cubic Ir (space group Fm-3m, no. 225), dilute limit of Cu doping
functional: ML-r²SCAN
solution enthalpy referenced to the pure solute element: 0.48 eV

rhombohedral Hf11V8C19 (space group R3m, no. 160)
functional: ML-r²SCAN
G-modulus: 189 GPa